| compound | symmetry | system | functional | remark | result |
|---|---|---|---|---|---|
| tetragonal CaHgSe4Zn2 | I-42m, No. 121 | - | ML-r2SCAN and r2SCAN+rVV10 | - | optical permittivity ε_opt 6.38 |
| amorphous Si0.85Sc0.1Al0.05Ox | - | - | ML-r2SCAN meta-GGA | a learned potential made the glass | formation energy per atom -2.98 eV atom⁻¹ |
| orthorhombic Bi2O7Sr2 | Imma, No. 74 | Mo atom occupying a Bi lattice site (Mo_Bi) | ML-HSE06 hybrid DFT | further charges may be stable | ε(+1/0) − Ev 1.65 eV |
| orthorhombic K2O3Pd | Immm, No. 71 | - | ML-r2SCAN meta-GGA | - | hole effective mass mp* 2.79 mₑ |
| GaSe (0001) [P6_3/mmc]/CoAl2O4 (111) [Fd-3m] stack | - | - | ML-r2SCAN+rVV10 | this method failed a lab check | separation work 0.37 J/m^2 |
| (Ba,Zr)Ox-inserted amorphous SiO2/HfO2 (inserted cations: 50% Ba, 50% Zr) | - | - | ML-r2SCAN meta-GGA | a learned potential made the glass; this method failed a lab check; the HfO2 is largely crystalline | Vt shift -0.860 V |
| tetragonal BiHHfLi | P4/nmm, No. 129 | - | ML-HSE06 hybrid DFT | - | estimated energy gap 0.00 eV |
| sulvanite-type copper vanadium selenide | - | 300 K | ML-r2SCAN meta-GGA | - | lattice contribution to thermal conductivity in the isotopically pure limit 7.4 W/(m·K) |
| orthorhombic Al9Cr12Cu3Sn5Y2 | Ibam, No. 72 | - | ML-r2SCAN, quasi-harmonic to first order | - | mean linear thermal expansion coefficient at 300 K from r2SCAN 13.7 10⁻⁶/K |
| cubic Au4BaCa | F-43m, No. 216 | - | ML-r2SCAN meta-GGA | - | ΔHf -0.67 eV atom⁻¹ |
| Ag (111) on β-NaFeO2-structured MgSiN2 (100) | - | - | ML-r2SCAN+rVV10 with HSE06 band edges | - | Schottky barrier height for electrons 3.44 eV |
| In0.5625Ga0.4375As/Al0.625Ga0.375As0.125Sb0.875 on GaAs(110) | - | - | ML-HSE06 + spin-orbit coupling | this method failed a lab check | valence band offset (In0.5625Ga0.4375As relative to Al0.625Ga0.375As0.125Sb0.875) -0.57 eV |
| Ia-3 La2O3(110) on R-3c Ba3W2O9(01-12) | - | - | ML-r2SCAN+rVV10 with HSE06 band edges | - | valence band offset (La2O3 relative to Ba3W2O9) 1.04 eV |
| amorphous Mg43Si38Al19 oxide | - | - | ML-r2SCAN meta-GGA | a learned potential made the glass | formation energy per atom -2.97 eV atom⁻¹ |
| trigonal GdKO8U2 | P-3m1, No. 164 | - | ML-r2SCAN meta-GGA | - | estimated energy gap 2.20 eV |
| Pt3Sn (111) on Si-terminated FeSi-structured CoSi (111) | - | - | ML-r2SCAN+rVV10 | this method failed a lab check | ideal work of separation (W_sep) 3.21 J/m^2 |
| monoclinic Na12O17V4 | Pm, No. 6 | 300 K | ML-r2SCAN meta-GGA | - | lattice contribution to thermal conductivity in the isotopically pure limit 1.00 W/(m·K) |
| KTa0.75Sb0.25O3/NaSbO3, (001) orientation, at the in-plane lattice constant of KTaO3 | - | - | an ML model of a dielectric-dependent hybrid + spin-orbit coupling | this method failed a lab check | valence band offset (KTa0.75Sb0.25O3 relative to NaSbO3) 0.16 eV |
| monoclinic C8H10N4(10-1) surface | P2_1/c, No. 14 | - | ML-r2SCAN+rVV10 | - | ionisation energy 5.27 eV |
| amorphous Sn0.55Zn0.19Si0.13In0.13Ox | - | - | ML-r2SCAN meta-GGA | a learned potential made the glass | εs 13.4 |
| monoclinic AsCsCuRb | P2_1/m, No. 11 | - | ML-r2SCAN+rVV10 | - | hole effective mass mp* 1.93 mₑ |
| trigonal Co15Fe2Pd9ScZr4 | P-3m1, No. 164 | - | ML-r2SCAN meta-GGA | - | bulk modulus B 170 GPa |
| monoclinic Cd3O5Te | P2_1/c, No. 14 | - | ML-r2SCAN+rVV10 | - | electron effective mass m* 0.84 mₑ |
| hexagonal Ag4AlGaPd5Pt5 | P-6m2, No. 187 | - | ML-r2SCAN meta-GGA | - | ΔHf -0.29 eV atom⁻¹ |
| LaScO3/Sr0.5Pb0.5TiO3 on SrZr0.5Sn0.5O3(001) | - | - | an ML model of a dielectric-dependent hybrid + spin-orbit coupling | this method failed a lab check | valence band offset (LaScO3 relative to Sr0.5Pb0.5TiO3) -0.92 eV |
| amorphous As25Se40Al35 | - | - | ML-r2SCAN+rVV10 | a learned potential made the glass | mass density 4.00 g/cm³ |
| Na2Li12Nb2P2O17 | P-1 | - | ML-r2SCAN meta-GGA | - | electron effective mass m* 7.2 mₑ |
| ML WSSe (Se side down)/Mg (10-10) | - | - | ML-r2SCAN+rVV10 with HSE06 band edges | this method failed a lab check | Schottky barrier height for electrons 0.60 eV |
| monoclinic LiNa3O6Tc2(11-1) surface | C2/m, No. 12 | - | ML-r2SCAN meta-GGA | - | NH3 adsorption energy (r2SCAN) -1.07 eV |
| monoclinic CaH14N2O5S2Te14 | C2/c, No. 15 | - | ML-r2SCAN+rVV10 | - | estimated energy gap 0.70 eV |
| triclinic Cu4S8Si2WZr | P-1, No. 2 | - | ML-HSE06 hybrid DFT | - | estimated energy gap 1.06 eV |
| Ba2SnO4 (001) [I4/mmm] deposited on Ge (110) [Fd-3m] | - | - | ML-r2SCAN+rVV10 with HSE06 band edges | - | valence band offset (Ba2SnO4 relative to Ge) -3.04 eV |